Estimates, from a fitted model

For each compound: ML-estimated lattice constant a [Å]; ML-estimated formation enthalpy [eV atom⁻¹]
Tb4PdSi (F-43m), 10.82 -0.68
La2Li0.31Cu0.69O4 (I4/mmm), 4.030 -3.04
Cu0.33LaSe1.7S0.3 (P-3m1), 8.35 -1.85
tetragonal LaAsSFe (P4/nmm), 4.050 -1.39
tetragonal NaAgSe (P4/nmm), 4.870 -0.68
HfSb (Fm-3m), 4.462 -0.73
trigonal Ta1.9Si0.1N0.86 (P-31m), 5.961 -0.90
tetragonal Gd2Al4Ge1.9NiSn0.1 (I4/mmm), 4.190 -0.69
tetragonal As2SeCl2O3 (P4/mbm), 9.29 -0.95
tetragonal Y4Si2Se3O7 (I41/amd), 9.71 -3.14
LiBr0.2I0.8 (P63mc), 5.884 -1.48
hexagonal YMg0.3Co4.7 (P6/mmm), 5.863 -0.16
ZrZnF6 (Fm-3m), 7.78 -3.51
cubic Rb3HSe (Pm-3m), 5.317 -0.87